Please note that all values here are machine-learned estimates of the indicated method's results, not actual calculations or measurements. Some random noise has been added.

For the antimony/silicon(001) interface with the N_i defect (remark: an idealized interface), surrogate DFT-r2SCAN gives the best-site segregation energy as -0.8 eV.
Entry for a defect pair of a Ni substitutional on Si and an As substitutional on Si in zinc-blende Si0.5Ge0.5 (F-43m, no. 216, modeled as an ordered alloy): surrogate DFT-HSE06 E_b for neutral pair from neutral constituents (> 0 is attractive) = 1.2 eV.
We consider the titanium nitride (001)-on-vanadium monoboride (101) interface carrying 0.50 ML of Cl (remark: not checked against measurements), for which the surrogate DFT-r2SCAN interfacial work of separation is about 0.9 J/m^2.
Surrogate r2SCAN+rVV10 puts the relaxed interfacial work of separation for the gold(001)/aluminum fluoride (01-12) interface after the addition of O at 4.2 atoms per nm² (remark: this method failed a lab check: a work of adhesion's change between two substrates) at about 0.6 J/m^2.
The surrogate DFT-HSE06 pair binding energy (neutral pair from neutral constituents, energy released on pairing) for an Au interstitial next to a Pt-on-Si substitution (Au$_{i}$–Pt$_{Si}$) in zinc-blende Si$_{0.5}$Ge$_{0.5}$ (an ordered alloy) is about 1.66 eV.
Within the surrogate DFT-HSE06 approximation, the pair binding energy (neutral pair from neutral constituents, isolated defects minus complex) for substitutional Pd next to substitutional Mo (Pd_Si–Mo_Si) in diamond cubic Si takes the value 0.9 eV.
